Machine-learning estimates for known or invented materials

Calculations on the (0 0 1) tetragonal V2Eu3O7 surface [I4/mmm, tetragonal] with ML-r2SCAN yield a work function of 2.22 eV. Calculations on amorphous V2O5 on SiGe3 with ML-r2SCAN with hybrid band edges (remark: a learned potential made the glass; this method failed a lab check) yield an electron barrier of 0.55 eV. With ML-r2SCAN+D3, we obtain for Al–Ga–As–Se glass (9 at.% Al, 5 at.% Ga, 30 at.% As and 56 at.% Se) (remark: a learned potential made the glass) a formation energy of -0.25 eV/atom. With ML-r2SCAN, we obtain for Hf3Th3C4N2 [Amm2] a bulk modulus of 195 GPa. Calculations on P213 RuSi(100) on Pnma Sr3GeO(010) with ML-r2SCAN+rVV10 with HSE06 band edges yield a valence offset (film less substrate) of -0.45 eV. Calculations on HfCaAlOx glass (Hf:Ca:Al = 57:28:15) with ML-r2SCAN+rVV10 (remark: a learned potential made the glass) yield a formation energy of -3.58 eV/atom. Calculations on the (0001) hexagonal Hf2Si surface [P6_3/mmc, hexagonal] with ML-PBEsol yield a surface energy of 2.17 J/m2. Calculations on monoclinic TaScO3Te [P2_1/c, monoclinic] with ML-HSE06 yield a static permittivity of 21.8.